Estimates for ideal, clean interfaces

orthorhombic Ti₆Ge₅(011)/orthorhombic CsPbBr₃(010) interface
functional: ML-predicted r2SCAN+rVV10
remark: this method failed a lab check: work of separation
work of separation: 1.3 J m⁻²

hexagonal Tm(101̄0)/tetragonal Mo₂B(001) interface
functional: ML-predicted r2SCAN+rVV10
work of separation: 3.7 J m⁻²

cubic FeNi₃(111)/cubic InP(111)A interface
functional: ML-predicted r2SCAN+rVV10
remark: this method failed a lab check: work of separation
work of separation: 2.6 J m⁻²

I41/amd Sn(100) on C2/m NbSb2(20-1)
functional: ML-predicted r2SCAN+rVV10
work of separation: 1.3 J m⁻²

cubic DyH₂(110)/AuCu3-type TmIn₃(110) interface
functional: ML-predicted r2SCAN+rVV10
work of separation: 1.5 J m⁻²

P63/mmc Ru(10-10) on F-43m CdTe(110)
functional: ML-predicted r2SCAN+rVV10
remark: this method failed a lab check: work of separation
work of separation: 1.9 J m⁻²

tetragonal Nb₄N₅(100)/tetragonal CrO₂(100) interface
functional: ML-predicted r2SCAN+rVV10
work of separation: 2.4 J m⁻²

Pm-3m VTc(110) on Fm-3m ScB12(110)
functional: ML-predicted r2SCAN+rVV10
work of separation: 5.4 J m⁻²

Zn(0001) on rock salt-structured CaO(001)
functional: ML-predicted r2SCAN+rVV10
remark: this method failed a lab check: a work of adhesion's change between two substrates
work of separation: 0.8 J m⁻²

tetragonal CsN₃(100)/A-type Nd₂O₃(0001) interface
functional: ML-predicted r2SCAN+rVV10
work of separation: 0.7 J m⁻²

P-3m1 SiTe2(0001) on Cc Cu2GeSe3(010)
functional: ML-predicted r2SCAN+rVV10
remark: this method failed a lab check: work of separation
work of separation: 0.3 J m⁻²

tetragonal Ba₂Nb₅O₉(001)/cubic CuI(110) interface
functional: ML-predicted r2SCAN+rVV10
remark: this method failed a lab check: work of separation
work of separation: 0.7 J m⁻²

tetragonal BaTe₃(100)/tetragonal AgAuF₄(112) interface
functional: ML-predicted r2SCAN+rVV10
work of separation: 1.1 J m⁻²

hcp Er(0001)/A15 Nb₃Au(100) interface
functional: ML-predicted r2SCAN+rVV10
work of separation: 3.4 J m⁻²

Pm-3m SrTiO3(110) on Fm-3m K2Te(110)
functional: ML-predicted r2SCAN+rVV10
work of separation: 0.8 J m⁻²

Pnma IrGe(001) on Pnma Ir3Si4(100)
functional: ML-predicted r2SCAN+rVV10
work of separation: 3.8 J m⁻²

WC-type ZrTe(112̄0)/MAX-phase Zr₂InN(101̄0) interface
functional: ML-predicted r2SCAN+rVV10
work of separation: 1.3 J m⁻²

cubic NdB₆(111)/hexagonal Hf₂S(101̄0) interface
functional: ML-predicted r2SCAN+rVV10
work of separation: 1.6 J m⁻²

P63/mmc Ho(0001) on Pm-3m VIr3(110)
functional: ML-predicted r2SCAN+rVV10
work of separation: 5 J m⁻²

I4/mmm WSi2(101) on R-3m RbErS2(10-14)
functional: ML-predicted r2SCAN+rVV10
remark: this method failed a lab check: work of separation
work of separation: 0.8 J m⁻²

Pa-3 RuSe2(100) on Pa-3 PtAs2(100)
functional: ML-predicted r2SCAN+rVV10
work of separation: 2 J m⁻²

tetragonal Nb₅Si₃(101)/tetragonal MoO₂(101) interface
functional: ML-predicted r2SCAN+rVV10
work of separation: 3.5 J m⁻²

I4/m Nb5Se4(110) on P63/mmc AuSn(10-10)
functional: ML-predicted r2SCAN+rVV10
work of separation: 1 J m⁻²

monoclinic HfTe₃(001)/monoclinic Ba₂Bi₂O₅(011) interface
functional: ML-predicted r2SCAN+rVV10
remark: this method failed a lab check: work of separation
work of separation: 0.4 J m⁻²